Approximate values from a learned model for possibly hypothetical materials:

Zr2Se5 (space group Pmmn, no. 59), V_Zr, in the growth that favours it most by ML-r2SCAN with HSE06 band edges (remark: further charges may be stable) → formation energy with the Fermi level at midgap 1.52 eV
SrZrGeO5 (space group P2_1/c, no. 14), germanium–zirconium anti-site defect pair, charge: 0 by ML-r2SCAN → formation energy of a close antisite pair 1.71 eV
Zr (space group Im-3m), dilute Hf solute by ML-r2SCAN → enthalpy of solution from the pure element 0.23 eV
Ba2PdCuBi2 (space group P-6m2, no. 187), (10-11) surface by ML-r2SCAN+rVV10 → surface energy γ 0.75 J m⁻²
CoNi3 (space group R-3m), (10-14) surface by ML-r2SCAN → work function φ 4.85 eV
a-As0.42S0.58 by ML-r2SCAN+D3 (remark: a learned potential made the glass) → ΔEf -0.06 eV atom⁻¹
junction between KNbO3 and CaZr0.75Ti0.25O3 on BiInO3(001) by an ML model of a dielectric-dependent hybrid with spin–orbit coupling (remark: this method failed a lab check) → conduction band offset Ec(CaZr0.75Ti0.25O3) − Ec(KNbO3) 1.44 eV
BeGaAlSiN4 (space group I-4, no. 82) by ML-r2SCAN → compression modulus 220 GPa
a-Sm2Ca2O5/GaN stack by ML-r2SCAN with hybrid band edges (remark: a learned potential made the glass; this method failed a lab check; 4f levels left out) → conduction-edge offset (Sm2Ca2O5 relative to GaN) 1.18 eV
Au(001)/spinel-structured ZnAl2O4(001) by ML-r2SCAN+rVV10 with HSE06 band edges → φBn 2.98 eV
Cd7Te10As16Ru6W (space group P-4) by ML-r2SCAN+rVV10 → compression modulus 81 GPa
ZrNb3C4 (space group Amm2, no. 38), (010) surface by ML-r2SCAN → work function φ 3.46 eV
TiMnAuP (space group Cm, no. 8) by ML-HSE06 → predicted band-gap energy 0.00 eV
Mg6In2Sb (space group P-3m1, no. 164), (10-10) surface by ML-r2SCAN → surface energy γ 0.59 J m⁻²
Ge3TaZn2 (space group P4/mmm, no. 123) by ML-r2SCAN → compression modulus 110 GPa
amorphous Y40Al29Si17Ti14 oxide by an ML model of a learned potential → density ρ 3.98 g/cm^3
TaMoN in contact with Si(111) by ML-r2SCAN → interface energy 0.43 J m⁻²
junction between Zn0.25Mg0.75S0.625Te0.375 and Al0.625Ga0.375As0.5Sb0.5 on GaAs(001) by ML-HSE06 with spin–orbit coupling (remark: this method failed a lab check) → conduction band offset Ec(Al0.625Ga0.375As0.5Sb0.5) − Ec(Zn0.25Mg0.75S0.625Te0.375) -0.03 eV
BiSb2S5 (space group C2/m, no. 12) by ML-r2SCAN+rVV10 → modulus of elasticity in shear 15.9 GPa
amorphous Ta57Zr24Y19 oxide by ML-r2SCAN+rVV10 (remark: a learned potential made the glass) → Young's modulus 107 GPa
La8V7WO32 (space group P1, no. 1) by ML-r2SCAN → E_form -3.20 eV atom⁻¹
GaNb3O6 (space group C2/m, no. 12), (11-1) surface by ML-r2SCAN → r²SCAN ΔE_ads(H) -0.26 eV
a-Si0.34Sb0.23Te0.08S0.35 by ML-r2SCAN+rVV10 (remark: a learned potential made the glass) → density ρ 3.42 g/cm^3
BiOF (space group R-3m, no. 166), O_F, in the growth that favours it most by ML-r2SCAN with HSE06 band edges (remark: further charges may be stable) → formation energy with the Fermi level at midgap -0.16 eV
SrIrGe2 (space group Cmcm) by ML-r2SCAN → compression modulus 86 GPa
a-Al0.32Si0.32Ta0.27Ti0.09O1.975 by ML-r2SCAN (remark: a learned potential made the glass) → ΔEf -2.99 eV atom⁻¹
Lu3Ba/a-ZrO2, with 2 interfacial O atoms per nm² by ML-r2SCAN (remark: a learned potential made the glass) → unrelaxed Wad 4.34 J m⁻²
LiNd4Sc3 (space group I4/mmm) by ML-r2SCAN → compression modulus 35.2 GPa
a-Ge0.43Sb0.1Te0.23Se0.24 by ML-r2SCAN+D3 (remark: a learned potential made the glass) → ΔEf -0.01 eV atom⁻¹
Ga2AlBSe4 (space group I-4, no. 82), at 300 K by ML-r2SCAN → lattice thermal conductivity without isotope scattering 8.5 W m-1 K-1
amorphous Ge40As30Te30 by ML-r2SCAN (remark: a learned potential made the glass) → zero-frequency dielectric constant 25.2
NaCdAuTe2 (space group Pccm), temperature: 300 by ML-r2SCAN → average LTC at 300 K excluding isotope scattering, from r2SCAN Boltzmann transport calculations 0.43 W m-1 K-1